Machine-learning estimates, not calculations

With estimated HSE06, we obtain for the nearest-neighbour pair of N occupying one As site and the F interstitial in B3 AlAs (remark: shallow levels aren't counted) a depth of the +1/-1 level below the CBM of 1.39 eV. Calculations on a Mg atom occupying a C site next to a N atom at an interstitial site in 4H-SiC with estimated HSE06 (remark: shallow levels aren't counted) yield a distance of the +3/+2 level below the conduction band of 2.94 eV. Calculations on La on Al's site next to Mg on Al's site in wurtzite AlN (space group P63mc) with ML-predicted HSE06 (remark: shallow levels aren't counted) yield a transition level below conduction band (0/-1) of 4.39 eV. With estimated HSE06, we obtain for Si substituting for O paired with Cl occupying one O site at nearest-neighbour distance in wurtzite BeO (remark: shallow levels aren't counted) a transition level below conduction band (0/-1) of 5.02 eV. With surrogate HSE06, we obtain for an extra, interstitial Ni atom beside a B atom occupying a Ce site in ceria (CeO2) (remark: shallow levels aren't counted) an energy of the +1/0 transition below the conduction band bottom of 1.26 eV. With surrogate HSE06, we obtain for Pt at a Ge site next to a S_Ge substitution in Ge-I (remark: shallow levels aren't counted) a ε(+1/0) measured down from the conduction band edge of 0.57 eV. With ML-predicted HSE06, we obtain for one Cr atom in an interstitial position as a nearest neighbour of Cl substituting for O in α-Al2O3 (remark: shallow levels aren't counted) a ε(+4/+3) measured down from the conduction band edge of 6.81 eV. With ML-HSE06, we obtain for sulfur on the oxygen site paired with a Li_i interstitial in HfZrO4 (space group Pc) (an ordered alloy) (remark: shallow levels aren't counted) an energy of the -1/-3 transition below the conduction band bottom of 0.04 eV. With estimated HSE06, we obtain for a nearest-neighbor pair of an extra, interstitial N atom and Mg in place of one Ge atom in rutile GeO2 (remark: shallow levels aren't counted) a CBM-referenced depth of ε(0/-1) of 1.78 eV. With ML-predicted HSE06, we obtain for an O atom at an interstitial site beside a Ni_Zr substitution in monoclinic ZrO2 (remark: shallow levels aren't counted) a depth of the -1/-2 level below the CBM of 3.35 eV. Calculations on the nearest-neighbour configuration of the Ni_i defect and N at a site normally held by O in polar orthorhombic HfO2 with ML-predicted HSE06 (remark: shallow levels aren't counted) yield a +1/0 thermodynamic level below the CBM of 3.17 eV. With estimated HSE06, we obtain for the nearest-neighbour pair of P occupying one Si site and Cl at a site normally held by O in zircon, ZrSiO4 (remark: shallow levels aren't counted) a ε(+2/0) measured down from the conduction band edge of 1.76 eV. With ML-HSE06, we obtain for Ni at an interstitial site and a single Ni interstitial on neighbouring sites in C (space group Fd-3m) (remark: shallow levels aren't counted) a E_C − ε(0/-1) of 0.94 eV. With estimated HSE06, we obtain for Ga in place of one Sc atom next to Zr substituting for Sc in cubic Sc2O3 (space group Ia-3) (remark: shallow levels aren't counted) a distance of the -1/-3 level below the conduction band of 0.13 eV. With ML-HSE06, we obtain for the Se_S substitutional defect adjacent to substitutional Si on the Mo site in bulk 2H-MoS2 (remark: shallow levels aren't counted) a transition level below conduction band (-1/-2) of 0.63 eV. Calculations on the V_Si-K_i complex in beta-Si3N4 with ML-HSE06 (remark: shallow levels aren't counted) yield a ε(+1/0) measured down from the conduction band edge of 5.73 eV.